Machine-learning estimates, not calculations

1. R-3m Bi2Te2Se(0001) on P42/mnm FeGa3(111): surrogate r2SCAN+rVV10 interfacial work of separation 0.69 J m-2
2. Sr2NBr(0001) (R-3m) on top of ZnSe(110) (F-43m): surrogate r2SCAN+rVV10 interfacial work of separation 0.38 J m-2